A fitted model's guesses for real and hypothetical materials:

ML-DFT-r2SCAN run on WSi2N4 (space group P-6m2) (remark: without LO-TO splitting) finished: maximum zone-center phonon frequency (no LO-TO splitting) = 1023 cm^-1
ML-DFT-r2SCAN run on (010)-oriented Li2TiSeO6 surface (space group P2/c) finished: ionization potential = 7.35 eV
ML-DFT-r2SCAN run on Sr4SiGeSe7 (space group P4222) finished: electronic contribution to the dielectric constant from r2SCAN = 6.08
ML-r²SCAN+rVV10 with HSE06 band edges run on Cmcm Al2TiO5 (010)/P-4m2 InGaP2 (001) [zincblende (100)] heterojunction, fit 3 finished: valence band discontinuity ΔE_v (positive if higher in Al2TiO5) = -3.68 eV
ML-r²SCAN+rVV10 run on BaBePbSe4 (space group Ama2), (100) surface finished: surface energy per unit area = 0.41 J/m²
ML-DFT-r2SCAN run on AgScSi2O6 (space group C2/c) finished: shear modulus = 56 GPa
ML-DFT-HSE06 run on AgGeBO3 (space group P63) finished: ε_inf = 3.54
ML-r²SCAN with HSE06's shift run on amorphous indium-arsenic-selenium (2 at.% In, 29 at.% As and 69 at.% Se) (remark: a learned potential made the glass; this method failed a lab check) finished: predicted optical band gap (Tauc) = 1.53 eV
an ML model of the study of adsorption in HSE06 (starting from r²SCAN's structures) run on (100)-oriented Y2NiO4 surface (space group P42/ncm) finished: Cl adsorption energy (HSE06) = -0.89 eV
ML-r²SCANh run on ZnBeTe2 (space group I-42d) (remark: without LO-TO splitting) finished: maximum zone-center phonon frequency (no LO-TO splitting) = 469 cm^-1
ML-DFT-r2SCAN run on crystalline Pd3Ir on amorphous ZrO2 with 2 O/nm² between them (remark: a learned potential made the glass; this method failed a lab check) finished: effective gate work function φ_m,eff = 5.34 eV
ML-DFT-HSE06 run on Rb3NaNb4(PO4)8 (space group P-1) finished: predicted band-gap energy = 4.55 eV